Surrogate-model predictions for known or invented materials (not simulated directly):

At the ML-DFT (r2SCAN) level, Hf$_{2}$Pt$_{3}$Zn (P4mm) shows an ε″ (interband, 1.5 eV) of 12.9.
At the ML-DFT (r2SCAN) level, Ca$_{3}$In$_{4}$Ge$_{4}$ (Immm) shows an ε″ (interband, 1.5 eV) of 30.2.
At the ML-DFT (r2SCAN) level, RhPd2Pt5 (I4/mmm) shows an ε″ (interband, 1.5 eV) of 35.7.
At the ML-DFT (r2SCAN) level, Sr$_{2}$Ca$_{3}$Ga$_{4}$ (P2$_{1}$/c) shows an ε″ (interband, 1.5 eV) of 21.1.